Surrogate-model predictions

We ran surrogate r²SCAN+rVV10 on R-3m RbTmO2(0001) on Pnma SrCO3(001) and found that its ideal work of separation (W_sep) is 0.52 J/m2. We ran surrogate r²SCAN+rVV10 on Im-3m W(110) on Pnma Ir2Si(010) and found that its ideal work of separation (W_sep) is 6.01 J/m2. We ran surrogate r²SCAN+rVV10 on Ti(0001) deposited on V-terminated V3Si(001) (remark: this method has passed no lab check, and failed one on pairs that react) and found that its separation work is 4.44 J/m2. We ran surrogate r²SCAN+rVV10 on HfGe2(021) [Cmcm] deposited on YbHg(110) [Pm-3m] and found that its ideal work of separation (W_sep) is 1.93 J/m2. When NiSi(001) [Pnma] deposited on LaAsTe(001) [Pnma] is calculated with surrogate r²SCAN+rVV10 (remark: this method failed a lab check: work of separation), the ideal work of separation (W_sep) is 1.35 J/m2. When Cs2PtC2(10-10) [P-3m1] deposited on Cu2WS4(001) [I-42m] is calculated with surrogate r²SCAN+rVV10, the ideal work of separation (W_sep) is 0.35 J/m2. We ran surrogate r²SCAN+rVV10 on WTe2(001) [Pmn21] deposited on Al(100) [Fm-3m] and found that its ideal work of separation (W_sep) is 0.43 J/m2. When La2Si2O7(001) [P21/c] deposited on MgMoO4(110) [C2/m] is calculated with surrogate r²SCAN+rVV10, the ideal work of separation (W_sep) is 0.75 J/m2. We ran surrogate r²SCAN+rVV10 on CoSi2(110) [Fm-3m] deposited on Hf3Te2(001) [I4/mmm] and found that its ideal work of separation (W_sep) is 0.78 J/m2. We ran surrogate r²SCAN+rVV10 on NbN(10-11) [P-6m2] deposited on PbTi3O7(100) [P21/m] (remark: this method failed a lab check: work of separation) and found that its ideal work of separation (W_sep) is 2.15 J/m2. We ran surrogate r²SCAN+rVV10 on P3121 BeF2(01-11) on Pm-3m RbCaF3(100) and found that its ideal work of separation (W_sep) is 1.25 J/m2. When Pnma SrCaSi(100) on P41212 TeO2(101) is calculated with surrogate r²SCAN+rVV10, the ideal work of separation (W_sep) is 2.22 J/m2. When P4/mmm TaRu(101) on Pm-3m TiIr3(110) is calculated with surrogate r²SCAN+rVV10, the ideal work of separation (W_sep) is 5.63 J/m2. When ZrRu(100) [Pm-3m] deposited on AuSn(10-11) [P63/mmc] is calculated with surrogate r²SCAN+rVV10, the ideal work of separation (W_sep) is 3.23 J/m2. When WC(10-11) [P-6m2] deposited on Sc5Si3(10-10) [P63/mcm] is calculated with surrogate r²SCAN+rVV10, the ideal work of separation (W_sep) is 4.21 J/m2. When IrO2(100) [P42/mnm] deposited on BaHBr(001) [P4/nmm] is calculated with surrogate r²SCAN+rVV10 (remark: this method failed a lab check: work of separation), the ideal work of separation (W_sep) is 1.26 J/m2. When TiRu(100) [Pm-3m] deposited on Rh(111) [Fm-3m] is calculated with surrogate r²SCAN+rVV10, the ideal work of separation (W_sep) is 5.66 J/m2. When Cu6Sn5(110) [C2/c] deposited on GeTe(100) [Fm-3m] is calculated with surrogate r²SCAN+rVV10 (remark: this method failed a lab check: work of separation), the ideal work of separation (W_sep) is 1.08 J/m2. We ran surrogate r²SCAN+rVV10 on Ga2O3(10-11) [R-3c] deposited on RbBr(100) [Fm-3m] and found that its ideal work of separation (W_sep) is 0.45 J/m2. When CoAl2O4(100) [Fd-3m] deposited on LaOF(001) [P4/nmm] is calculated with surrogate r²SCAN+rVV10, the ideal work of separation (W_sep) is 2.78 J/m2. We ran surrogate r²SCAN+rVV10 on CrB(010) [Cmcm] deposited on YB2(11-20) [P6/mmm] and found that its ideal work of separation (W_sep) is 3.94 J/m2. We ran surrogate r²SCAN+rVV10 on V3S(110) [I-42m] deposited on Zn(10-10) [P63/mmc] and found that its ideal work of separation (W_sep) is 2.47 J/m2. When LaSn3(110) [Pm-3m] deposited on KHoS2(10-14) [R-3m] is calculated with surrogate r²SCAN+rVV10 (remark: this method failed a lab check: work of separation), the ideal work of separation (W_sep) is 0.82 J/m2. We ran surrogate r²SCAN+rVV10 on NbAs2(001) [C2/m] deposited on TaSi2(0001) [P6422] and found that its ideal work of separation (W_sep) is 3.43 J/m2.